Estimates, from a fitted model

ML-estimated formation enthalpy [eV/atom]:
Ba3H9Lu is -0.62
LiNiS2 is -0.80
AlBV is -0.52
VCu2 is 0.06
cubic Rb2NaLaCl6 (Fm-3m, no. 225) is -2.44
CsTaF6 (cesium hexafluorotantalate(V)) is -3.43
MgN2 is -0.31
K2Ti2O5 is -2.91
Cs6Pt10Se13 is -0.72
Hf2KF9 is -3.93
Sn0.03Ge0.97O2 is -1.94
Er3Fe5O12 is -2.60
La2MnN3 is -1.39
Ca5Cu2SO9 is -2.57
Sm3In11B4 is -0.31
EuLuSCl4 is -2.47
Sr0.96Ni0.04O is -2.96
monoclinic Sr2NbFeO6 (P21/c, no. 14) is -2.91
NbAl1.2Cu0.8 is -0.40
Sc2N is -1.49
Pnma SrCe0.89Y0.11O2.975 is -3.53
Li3Lu3Co4Sn2O14 is -2.35
SrK2CrCl2O12 is -1.18
MgHfO3 (magnesium hafnate) is -3.55
Fe3OsO is -0.39
ScAl0.6Zn2.4 is -0.44
Be13Tb is -0.18
NbSe4 is -0.61
Co12As5 is -0.17
SSi2 is -0.38
Ru2VP is -0.57
EuCeF7 is -4.03